- Ba1 Mo1 O6 Ta2 (P-62m): ML-r²SCAN electronic permittivity by r2SCAN 6.1
- In15IrSe16S8 (Cm): ML-r²SCAN electronic permittivity by r2SCAN 5.6
- Ce1 K2 Mn1 O4 (I-4m2): ML-r²SCAN+U mean electron effective mass 26 electron masses
- GaP–AlAs heterointerface, strained to In₀.₂₆₉Ga₀.₇₃₁As (110): ML-HSE06 + spin-orbit coupling (remark: this method failed a lab check) electron barrier from the first layer into the second 0.3 eV
- 59SiO₂-41TeO₂ glass (mol%): ML-r²SCAN+rVV10 (remark: a learned potential made the glass) formation energy -2.2 eV/atom
- GaP–AlSb₀.₅As₀.₅ heterointerface, strained to GaSb (001): ML-HSE06 + spin-orbit coupling (remark: this method failed a lab check) electron barrier from the first layer into the second 0.7 eV
- P1 S1 Sb1 Se1 Te1 (R-3m), interstitial Te, at the allowed chemical potentials that minimize its formation energy: ML-r²SCAN+rVV10 with HSE06 band edges (remark: further charges may be stable) formation energy with Fermi level in mid gap 1.8 eV
- Ca1 Cl6 K2 Sn1 (Cmcm): ML-r²SCAN+rVV10 mean electron effective mass 1.0 electron masses
- Re1 Sc6 V2 (R-3), (12-32) slab: ML-r²SCAN work function 3.2 eV
- CaYTi6Co4Ni4 (P-1), (010) surface: ML-r²SCAN work function 3.2 eV
- C4H14MgN2O10P2 (P21): ML-r²SCAN+rVV10 shear modulus 17 GPa
- glassy Co₆₂Y₆B₁₉La₁₃: ML-r²SCAN (remark: a learned potential made the glass) density 7.3 g/cm³
- Bi5 Hf1 Ir1 O15 Ta1 (Cc): ML-r²SCAN formation energy -1.8 eV per atom
- NiAl(110)/W₅Si₃(101) (W5Si3 type) stack: ML-r²SCAN+rVV10 (remark: this method failed a lab check) work of separation 3.5 J/m²
- O4 S1 Ti1 Y2 (Pbcm): ML-HSE06 electronic permittivity 5.1
- amorphous Ga15Bi23Se40S22: ML-r²SCAN+D3 (remark: a learned potential made the glass) estimated gap without tail states 1.6 eV
- copper tungstate (P2/c), (41-1) slab: ML-r²SCAN+U ionization potential 7.4 eV
- bilayer TaAgP2Se6: ML-r²SCAN+rVV10 (remark: this method failed a lab check) work of separation 0.27 J/m²
- C₁₀H₈Cl₂AgN₂ (P-1): ML-HSE06 estimated band gap 2.4 eV
- Ga₀.₈₁₂₅Al₀.₁₈₇₅N–In₀.₃₇₅Al₀.₅Ga₀.₁₂₅N heterointerface, strained to Cd₀.₁₂₅Zn₀.₈₇₅O (0001): ML-HSE06 + spin-orbit coupling (remark: this method failed a lab check) hole barrier from the first layer into the second -0.1 eV
- Ag1 Cu1 Sn1 (P6₃/mmc), interchange of one Sn atom and one Cu atom, charge: 0: ML-r²SCAN energy to exchange two nearby atoms 1.0 eV
- B5BiO8 (Pnma): ML-r²SCAN+U hole mass 2.2 m_e
- iron monoboride (P-6m2), (11-20) slab: ML-r²SCAN work function 4.4 eV
- Cd3Ag3Pd4 (R-3), (11-26) surface: ML-r²SCAN work function 4.4 eV
- Al15 O24 W1 (R32), (10-10) slab, from the bulk band edges: ML-HSE06 ionization potential 5.4 eV
- RuAl(110) on WO3(010) (monoclinic tungsten trioxide structure): ML-r²SCAN+rVV10 with HSE06 band edges electron barrier -0.1 eV
- Ba3NiRu2S9 (P63/mmc), neutral Ru vacancy, Ru-rich: ML-r²SCAN+U formation energy 2.9 eV
- CaAl9ZrO15(BiO3) (P63/m), (10-10) surface, from the bulk band edges: ML-r²SCAN ionization potential 6.9 eV
- Ni2 Te3 Ti1 (P2₁/m), interchange of one Ni atom and one Ti atom, charge: 0: ML-r²SCAN+rVV10 energy to exchange two nearby atoms 1.7 eV
- Pnnm CrB4(100) on Fm-3m CaO(100): ML-r²SCAN+rVV10 with HSE06 band edges (remark: this method failed a lab check) electron barrier 1.6 eV
- LaInO₃–Bi₀.₅La₀.₅ScO₃ heterointerface, strained to LaYO₃ (001): an ML model of a dielectric-dependent hybrid + spin-orbit coupling (remark: this method failed a lab check) hole barrier from the first layer into the second -0.4 eV
- Al3 In4 Np1 Ta1 (R-3): ML-r²SCAN shear modulus 40 GPa